| crystal | space group | system | method | remark | result |
|---|---|---|---|---|---|
| UH2P2O6 | #164 | - | ML-HSE | - | predicted band gap 3.4 eV |
| SiGe covered by amorphous Al0.8Zr0.2O1.37P0.15 | - | - | ML-r2SCAN with hybrid band edges | a learned potential made the glass; this method failed a lab check | electron barrier 2.2 eV |
| SnMg26YCsSe30 | #12 | - | ML-r2SCAN+rVV10 | without LO-TO splitting | highest zone-center phonon 331 cm⁻¹ |
| Sr3Mg3N5 | P-1 | (10-1) surface, from the bulk band edges | ML-r²SCAN | - | ionization energy 2.3 eV |
| Pd4ZnMnSc | #225 | (211) surface plane | ML-r²SCAN | - | surface energy 1.6 J/m² |
| GaKSe2 | #122 | silicon incorporated on the gallium sublattice (SiGa) | ML-r2SCAN with HSE06 band edges | further charges may be stable | transition level above valence band (+1/0) 2.4 eV |
| hafnium(10-10)–monolayer tungsten diselenide interface | - | - | ML-r2SCAN+rVV10 with HSE06 band edges | this method failed a lab check | electron barrier 0.8 eV |
| Mn3V2C3 | #12 | (10-1) surface plane | ML-r²SCAN | - | surface energy 1.7 J/m² |
| amorphous Ca0.6Ta0.4O1.6 on GaN | - | - | ML-r2SCAN with hybrid band edges | a learned potential made the glass; this method failed a lab check | electron barrier 1.8 eV |
| a-As0.48Te0.3Ge0.22 | - | - | ML-r²SCAN | a learned potential made the glass | static dielectric constant 20 |
| W4Ta2In4TlRbO24 | #3 | - | ML-PBE0 | - | electronic permittivity 3.9 |
| FeLaAg2O4 | #164 | antisite silver on the iron sublattice (AgFe) | ML-r2SCAN with HSE06 band edges | further charges may be stable | transition level above valence band (0/-1) 1.3 eV |
| BiSc4Y3S12 | #57 | - | ML-r2SCAN+rVV10 | - | bulk modulus 84 GPa |
| trigonal zirconium disulfide (0001) covered by 4H silicon carbide (0001)B | - | - | ML-r2SCAN+rVV10 with HSE06 band edges | - | valence offset (film less substrate) 0.2 eV |
| La3Cu3Sn2SbO14 | P321 | - | ML-r²SCAN | - | electronic permittivity by r2SCAN 4.5 |
| CsTiTeWCl12 | #2 | - | ML-r2SCAN+U+rVV10 | - | hole mass 11 m_e |
| amorphous zirconia/AlSi3 interface | - | - | ML-r²SCAN | a learned potential made the glass; this method failed a lab check | effective work function 3.7 eV |
| BaSe2F10 | C2/c | at 300 K | ML-r2SCAN+U | - | isotopically pure lattice thermal conductivity 0.8 W/(m K) |
| amorphous Si47Mg45Sr8 oxynitride with 8% N | - | - | ML-r²SCAN | a learned potential made the glass | formation energy -2.8 eV/atom |
| TaRhIn2 | #123 | - | ML-r2SCAN+rVV10 | - | predicted band gap 0.0 eV |
| amorphous Si49Al37Sc14 oxynitride with 29% N | - | - | ML-r²SCAN | a learned potential made the glass | formation energy -2.5 eV/atom |
| Ti2PtBa4O10 | #64 | - | ML-r²SCAN | - | electron effective mass 2.7 electron masses |
| FeTa2Si | #65 | - | ML-r²SCAN | - | shear modulus 102 GPa |
| Si34H22N4O8 | #2 | - | ML-r2SCAN+rVV10 | - | hole mass 1.6 m_e |